crystal & symmetry & functional & reflectance (633 nm) [%] \\
\hline
Ir3Ni2Ti3TaLi6 & Fmm2, orthorhombic & ML-r2SCAN & 52.9 \\
Co4ZnTiO2 & R3m, rhombohedral & ML-r2SCAN & 52.4 \\
GdPdHg & P-62m & ML-r2SCAN & 54.0 \\
Te6In2CO & C2/m, monoclinic & ML-r2SCAN & 44.1 \\
Mn2PtAg3 & Fddd & ML-r2SCAN & 59.0 \\
Ba2P & R-3m, rhombohedral & ML-r²SCAN+rVV10 & 23.4 \\
PuLa2Se & R-3m, rhombohedral & ML-r²SCAN+rVV10 & 54.7 \\
Mo2La3N6 & I4/mmm, tetragonal & ML-r2SCAN & 19.7 \\
SnCu6Ga4Sr3 & Pca2_1, orthorhombic & ML-r2SCAN & 61.8 \\
YIn4Al & F-43m & ML-r2SCAN & 77.5 \\
ZnSb2Te & Pmm2, orthorhombic & ML-r2SCAN & 55.9 \\
CaW4Ga8 & I4/mmm & ML-r2SCAN & 47.2 \\
SrAu2P4 & Fddd & ML-r2SCAN & 38.6 \\
TiGa15Si4 & P4/mmm & ML-r2SCAN & 81.5 \\
CuCaLa2 & Pnma, orthorhombic & ML-r2SCAN & 65.5 \\
Ba5Ag2Zn5 & C2/m & ML-r2SCAN & 66.7 \\
CaSr4B3As3N3 & P3m1, trigonal & ML-r2SCAN & 20.9 \\
Ga3IrSr3 & C2/m, monoclinic & ML-r2SCAN & 51.0 \\
BaRuZn3 & Pm-3m & ML-r2SCAN & 30.3 \\
Pb6Pd3Sn4Ag2Ca5 & R3m, rhombohedral & ML-r2SCAN & 53.7 \\
Ni11Ca3 & R-3m, rhombohedral & ML-r2SCAN & 61.5 \\
Hf6NbSb2 & P-62m & ML-r2SCAN & 57.3 \\
Cd3NiSc4 & P4/mmm, tetragonal & ML-r2SCAN & 42.7 \\
CdCu3S4 & I-42m, tetragonal & ML-r²SCAN+rVV10 & 47.9 \\